Surrogate-model predictions for known or invented materials (not simulated directly)

* Ag5Ga11Sb6SiSe12 in P1, no. 1: ML-r2SCAN+rVV10 bulk modulus 53 GPa
* La2ZrGa in Amm2, no. 38: ML-r²SCAN bulk modulus 47.1 GPa
* Co2Mo5Ge in Cmmm, no. 65: ML-r²SCAN bulk modulus 244 GPa
* CaAg6Ga6 in Immm: ML-r²SCAN bulk modulus 84 GPa
* Hg30SnSe16S16 in Cm, no. 8: ML-r2SCAN+rVV10 bulk modulus 50.3 GPa
* Nb9O21(AsO4) in I-4, no. 82: ML-r²SCAN bulk modulus 161 GPa
* LaNiSbSi2 in I-4m2, no. 119: ML-r²SCAN bulk modulus 92 GPa
* Ra3Zr2MoO9 in C2/m, no. 12: ML-r2SCAN+U bulk modulus 163 GPa
* MgMn16V24Mo7 in P-42m, no. 111: ML-r²SCAN bulk modulus 120 GPa
* CaKN2 in P6_3/mmc, no. 194: ML-r²SCAN bulk modulus 43.1 GPa
* ZrTiRh2 in P4/mmm: ML-r²SCAN bulk modulus 184 GPa
* FeBi4Pd4Pt3 in R-3m, no. 166: ML-r²SCAN bulk modulus 125 GPa